Surrogate-model predictions

ML-estimated r2SCAN+rVV10 run on P63/mmc Be(0001) on Fm-3m Pd(111) finished: work of interfacial separation = 4.77 J m⁻²
ML-estimated r2SCAN+rVV10 run on Pm-3m LaCd(100) on Fm-3m CaTe(100) (remark: this method failed a lab check: work of separation) finished: work of interfacial separation = 0.86 J m⁻²
ML-estimated r2SCAN+rVV10 run on hexagonal YB2 (11-20) deposited on cubic SrPd2 (110) finished: work of interfacial separation = 2.72 J m⁻²
ML-estimated r2SCAN+rVV10 run on I-42d CuPN2(100) on R-3m Bi2Te2Se(0001) finished: work of interfacial separation = 0.58 J m⁻²
ML-estimated r2SCAN+rVV10 run on P-62m Pd2Si(10-10) on F-43m InSb(110) (remark: this method failed a lab check: work of separation) finished: work of interfacial separation = 1.56 J m⁻²
ML-estimated r2SCAN+rVV10 run on cubic LiF (100) deposited on orthorhombic SrZrO3 (010) finished: work of interfacial separation = 1.19 J m⁻²
ML-estimated r2SCAN+rVV10 run on hexagonal Mo2GaC (10-10) deposited on cubic RuAl (110) finished: work of interfacial separation = 2.75 J m⁻²
ML-estimated r2SCAN+rVV10 run on cubic Cs2SnCl6 (111) deposited on trigonal CaMg2N2 (0001) finished: work of interfacial separation = 0.55 J m⁻²
ML-estimated r2SCAN+rVV10 run on orthorhombic Nb2B3 (010) deposited on tetragonal MgF2 (101) (remark: this method failed a lab check: work of separation) finished: work of interfacial separation = 0.82 J m⁻²
ML-estimated r2SCAN+rVV10 run on tetragonal Na2HgO2 (110) deposited on triclinic Te3SeO8 (001) finished: work of interfacial separation = 0.38 J m⁻²
ML-estimated r2SCAN+rVV10 run on hexagonal Re (0001) deposited on cubic PdGa (110) finished: work of interfacial separation = 3.64 J m⁻²
ML-estimated r2SCAN+rVV10 run on cubic Rb2TeCl6 (100) deposited on rhombohedral TeO3 (01-12) finished: work of interfacial separation = 0.46 J m⁻²
ML-estimated r2SCAN+rVV10 run on W (111) [Im-3m] deposited on cubic ScPt (110) finished: work of interfacial separation = 3.57 J m⁻²
ML-estimated r2SCAN+rVV10 run on cubic NbRh3 (111) deposited on monoclinic ZnSiO3 (100) (remark: this method failed a lab check: work of separation) finished: work of interfacial separation = 1.94 J m⁻²
ML-estimated r2SCAN+rVV10 run on orthorhombic Ru2Si (001) deposited on cubic Cs2ZrCl6 (100) (remark: this method failed a lab check: work of separation) finished: work of interfacial separation = 0.43 J m⁻²
ML-estimated r2SCAN+rVV10 run on rhombohedral B13C2 (01-15) deposited on cubic SrZrO3 (100) (remark: this method failed a lab check: work of separation) finished: work of interfacial separation = 2.14 J m⁻²
ML-estimated r2SCAN+rVV10 run on Pm-3m PaIr3(100) on I4/mcm Mo2B(101) finished: work of interfacial separation = 5.29 J m⁻²
ML-estimated r2SCAN+rVV10 run on cubic Al (111) deposited on orthorhombic PbCl2 (001) (remark: this method failed a lab check: work of separation) finished: work of interfacial separation = 0.45 J m⁻²
ML-estimated r2SCAN+rVV10 run on hexagonal HfB2 (0001) deposited on tetragonal TaBO4 (100) (remark: this method failed a lab check: work of separation) finished: work of interfacial separation = 3.06 J m⁻²
ML-estimated r2SCAN+rVV10 run on orthorhombic NiSi (001) deposited on tetragonal FePd (101) finished: work of interfacial separation = 3.32 J m⁻²
ML-estimated r2SCAN+rVV10 run on hexagonal ThNi2 (10-11) deposited on orthorhombic ZnAs (010) (remark: this method failed a lab check: work of separation) finished: work of interfacial separation = 1.99 J m⁻²
ML-estimated r2SCAN+rVV10 run on cubic BaO (100) deposited on triclinic CaGe2O5 (10-1) finished: work of interfacial separation = 0.93 J m⁻²
ML-estimated r2SCAN+rVV10 run on orthorhombic AuSn4 (010) deposited on orthorhombic FeP2 (101) (remark: this method failed a lab check: work of separation) finished: work of interfacial separation = 1.65 J m⁻²
ML-estimated r2SCAN+rVV10 run on cubic V3Sb (110) deposited on orthorhombic BaCl2 (100) (remark: this method failed a lab check: work of separation) finished: work of interfacial separation = 0.91 J m⁻²